Properties predicted by machine learning for possibly hypothetical materials (not simulated directly).

monoclinic Ba2LaNpO6 [P21/c] | ML-HSE06 hybrid DFT | estimated direct band gap: 3.24 eV
trigonal Ca3YV4Au24 [P3m1] | ML-r2SCAN meta-GGA | bulk modulus: 113 GPa
triclinic Zn4In2SbRhO12 [P-1] | ML-r2SCAN meta-GGA | estimated direct band gap: 0.46 eV
tetragonal MoRh6Ga [P4/mmm] | ML-r2SCAN meta-GGA | B/G: 1.95